Estimates, from a fitted model

For each compound: ML-estimated band-gap energy [electron-volts]; ML-estimated shear modulus [GPa]; ML-estimated polycrystalline bulk modulus [GPa]; ML-estimated static dielectric constant; ML-estimated Debye temperature [K]
InKO6S2: 4.82 15.0 27.2 7.7 279
Bi0.95Sb0.05TeI: 0.48 10.5 20.4 36.1 127
Eu0.9Sr0.1ErCuS3: 1.94 34.3 61 13.9 269
Cs2CuCl2.55F1.45: 2.42 7.7 19.4 6.0 151
AlRbS2: 4.57 10.9 24.6 7.4 218
ZnCa2I2O2 (space group I4/mmm): 4.41 19.7 32.7 9.3 221
NdP66: 0.87 20.9 26.9 12.6 325
S3ZnZr: 2.08 25.7 51 22.3 289
RbI0.95Br0.05: 5.84 5.1 11.5 4.81 110
double perovskite IrNiO6Sr2 (space group P21/c): 0.85 43.0 143 16.7 328
Br6HgRb4: 3.65 5.9 12.6 6.6 112
Ru0.1596Fe2.5004Al0.19O4: 1.91 69 201 20.7 553
Ga1.52HgIn0.48Se4: 1.86 19.8 38.8 12.6 195
O4S4Tb4Ti: 0.97 49.4 101 26.6 335
AgCs2Ga3Se6: 2.05 11.5 23.8 8.7 164
Cd0.99Ag0.01Te: 1.49 13.8 40.7 10.4 158